A fitted model's guesses for known or invented materials (not first-principles results):

1. Ag₂CdSiTeS₃ (Cm, #8), substitutional strontium impurity at the silver site (Sr_Ag): an ML model of the study of a defect (r2SCAN, against HSE06's band edges) (remark: further charges may be stable) ΔHf of the defect at EF = E_VBM + Eg/2 in its most favorable growth limit 1.40 eV
2. LiHo₄Ge₄ (Pnma, #62), (0 1 0) face: ML-r2SCAN meta-GGA WF 4.33 eV
3. amorphous Si₀.₄₅Ba₀.₃₉P₀.₁₆O₁.₆₉: ML-r2SCAN with HSE06's shift (remark: a learned potential made the glass; this method failed a lab check) predicted optical band gap Eg from the Tauc plot 6.38 eV
4. HfGaC (P4/nmm): ML-r2SCAN meta-GGA bulk elastic modulus 160 GPa
5. Pa2Tl4Te3Ir3O24 (Pm): ML-r2SCAN meta-GGA (remark: without LO-TO splitting) ω_max(Γ) 782 cm^-1
6. PtAgBi₂ (P3̄m1, #164), (101̄2) face: ML-r2SCAN meta-GGA WF 4.27 eV
7. ordered Na₀.₅Li₀.₅SiGeP₃ (P1̄, #2): ML-r2SCAN meta-GGA (remark: without LO-TO splitting) ω_max(Γ) 506 cm^-1
8. ZnTa₂O₆ (zinc tantalate) (P4₂/mnm, #136), substitutional aluminum impurity at the zinc site (Al_Zn): ML-r2SCAN with HSE06 band edges (remark: further charges may be stable) (0/+1) CTL above the VBM 3.92 eV
9. Pd₃Se₂ (R32, #155): ML-r2SCAN+rVV10 predicted bandgap 0.00 eV
10. La₂Cu₃ZnAl₄ (P4̄m2, #115): ML-r2SCAN meta-GGA formation energy from the elements -0.44 eV per atom
11. La₂RuSn (P4/mmm, #123): ML-r2SCAN meta-GGA bulk elastic modulus 66 GPa
12. In₀.₄₃₇₅Ga₀.₅₆₂₅As/InAs heterojunction, strained to InP (001): ML-HSE06+SOC (remark: this method failed a lab check) valence band offset of the first layer with respect to the second layer -0.12 eV
13. MgV3O8 (P21/c), Mg on V's site: ML-r2SCAN with HSE06 band edges (remark: further charges may be stable) (0/+1) CTL above the VBM 0.94 eV
14. Co₃Cu (Cm, #8): ML-DFT (PBEsol) room-temperature resistivity 3.32 μΩ cm
15. La₂Rh₄GaP₃ (P4̄m2, #115), rhodium vacancy hopping, path: the easiest: ML-r2SCAN on a learned potential's paths migration energy barrier 1.91 eV
16. amorphous Cu66Hf34: ML-r2SCAN meta-GGA (remark: a learned potential made the glass) density 11.37 g/cm3